Machine-learning estimates, not calculations

| Compound | Theory | Work of separation [J/m²] |
|---|---|---|
| orthorhombic Nb5B6(010) on cubic Rh2P(110) | surrogate r²SCAN+rVV10 | 4.24 |
| trigonal Ti6O(0001) on hexagonal Y5Ge3(0001) | surrogate r²SCAN+rVV10 | 2.94 |